Estimates from a network trained on simulations (not calculations):

Task: estimate the ML-GGA-PBEsol result for the SrSc5FeO2(221) surface (Pm-3m).
Answer: γ_surf 1.1 J/m²

Task: estimate the ML-r²SCAN result for the Na6Hf2O7(031) surface (P-1).
Answer: γ_surf 0.7 J/m²

Task: estimate the ML-GGA-PBEsol result for the ScTa2WC4(001) surface (P4/mmm).
Answer: γ_surf 1.6 J/m²

Q: What does ML-r2SCAN+rVV10 give for the C30H10O2Ti10Te12(01-1) surface (P-1)?
A: The γ_surf is 0.2 J/m².

Q: What does ML-r²SCAN give for the LaIr3O6(13-1) surface (C2/m)?
A: The γ_surf is 1.3 J/m².

Task: estimate the ML-r²SCAN result for the (001) surface of Nb2FePt (P4/mmm).
Answer: γ_surf 2.3 J/m²

Task: estimate the ML-r²SCAN result for the TiNi6Ge(201) surface (P4/mmm).
Answer: γ_surf 2.3 J/m²

Task: estimate the ML-r²SCAN result for the (103) surface of Dy3Pt3Ga8 (Immm).
Answer: γ_surf 1.3 J/m²

Q: What does ML-r²SCAN give for the (110) surface of Li2SiO3 (Cmc21)?
A: The γ_surf is 0.9 J/m².

Task: estimate the ML-r²SCAN result for the PdSi(10-14) surface (R-3m).
Answer: γ_surf 1.0 J/m²

Q: What does ML-r²SCAN give for the CaSnAs2(213) surface (I-42d)?
A: The γ_surf is 0.5 J/m².

Q: What does ML-r²SCAN give for the (100) surface of Rb2ZnSiTe4 (I-42m)?
A: The γ_surf is 0.2 J/m².

Task: estimate the ML-r²SCAN result for the CoRhPd(0001) surface (P63/mmc).
Answer: γ_surf 1.6 J/m²

Task: estimate the ML-r²SCAN result for the Ti6CTc2(111) surface (P42/mnm).
Answer: γ_surf 2.5 J/m²

Q: What does ML-r2SCAN+rVV10 give for the Al2RuVO6(11-26) surface (R32)?
A: The γ_surf is 2.1 J/m².

Task: estimate the ML-r²SCAN result for the BaBrF3(10-10) surface (P-6m2).
Answer: γ_surf 0.3 J/m²